# Properties predicted by machine learning for materials that may not exist (not simulated directly)

When Co2GaB [Amm2] is calculated with ML-DFT-r2SCAN, the interband ε2 (0.75 eV) is 31.8.